Rough figures, taken from calculations and perturbed at random

In migration by the vacancy mechanism in MgO in Fm-3m (rock-salt, on Mg's site, paired with a vacancy of Mg, charge -1) was studied in approximate HSE06, where its energy barrier for three-dimensional migration equals 2.32 eV. Diffusion of the Cu_W-V_W complex in W was studied in approximate r²SCAN, where its energy barrier for three-dimensional migration equals 2.34 eV. Diffusion of the B_C-V_C complex in 3C-SiC (q = +1) was studied in approximate r²SCAN, where its energy barrier for three-dimensional migration equals 5.86 eV. Diffusion of the N_O-V_O complex in bixbyite Sc₂O₃ (q = -1) was studied in approximate r²SCAN, where its energy barrier for three-dimensional migration equals 2.87 eV. Pd migration by the vacancy mechanism in Au in Fm-3m (fcc, on Au's site, paired with a vacancy of Au) was studied in approximate r²SCAN, where its energy barrier for three-dimensional migration equals 0.84 eV. Migration of the Cl interstitial in bixbyite In₂O₃ (q = +1) was studied in approximate r²SCAN, where its energy barrier for three-dimensional migration equals 1.39 eV. Within approximate r²SCAN, migration of the Pt interstitial in fluorite-type CaF₂ (q = 0) is found to have an energy barrier for three-dimensional migration of 0.54 eV. Migration of the Ag interstitial in Ge (q = +1) was studied in approximate HSE06, where its energy barrier for three-dimensional migration equals 0.22 eV. Diffusion of the Sc_Ga-V_Ga complex in GaN (q = -3) was studied in approximate r²SCAN, where its E_m in the (0 0 1) plane equals 2.8 eV. Diffusion of the La_Ti-V_Ti complex in anatase TiO₂ (q = -5) was studied in approximate r²SCAN, where its migration energy along [1 0 0] equals 2.16 eV. Within approximate HSE06, migration of the Cl interstitial in rhombohedral LiTaO₃ (q = -1) (remark: In r2SCAN another form that isn't compact lies up to 0.3 eV below the one that the barrier counts from) is found to have an energy barrier for three-dimensional migration of 1.16 eV. Within approximate r²SCAN, diffusion of the Ti_Ni-V_Ni complex in orthorhombic NiSi (remark: The lowest form has the vacancy as far from the guest as the definition allows, so they may repel, and be kept together only by the definition) is found to have a migration energy along [0 1 0] of 2.08 eV. Within approximate r²SCAN, migration of the W interstitial in ordered zinc blende InGaAs₂ (q = +2, unpaired electrons: 2) (remark: The search reached its limit of time before it had tried every likely hop, so a lower path is likelier than usual; If the spin changes on the way, to 4 unpaired electrons, the barrier in HSE06 could be as low as 0.90 eV) is found to have an E_m in the (0 0 1) plane of 0.93 eV. Migration of the Br interstitial in GaSb (q = +1) was studied in approximate HSE06 (remark: The final single points moved r2SCAN's barrier by -0.14 eV, so it depends on the k-points, or on which electronic state a run finds), where its energy barrier for three-dimensional migration equals 1.29 eV. Within approximate r²SCAN, diffusion of the Y_B-V_B complex in zinc blende BAs (q = -3) (remark: In r2SCAN the search met a form with two or more host atoms on other elements' sites, 1.8 eV under the path's top) is found to have an energy barrier for three-dimensional migration of 2.62 eV. Within approximate r²SCAN, migration of the Ru interstitial in GaAs (q = 0, unpaired electrons: 2) (remark: The search reached its limit of time before it had tried every likely hop, so a lower path is likelier than usual) is found to have an energy barrier for three-dimensional migration of 0.9 eV. Diffusion of the Sn_Ga-V_Ga complex in β-Ga₂O₃ (q = -2) was studied in approximate r²SCAN (remark: r2SCAN's barrier changed by -0.33 eV from the smaller supercell to the larger, so it may not be converged in the cell's size), where its migration energy along [0 1 0] equals 2.5 eV. Within approximate r²SCAN, migration of the Br interstitial in ZnSe (q = +1) is found to have an energy barrier for three-dimensional migration of 0.45 eV.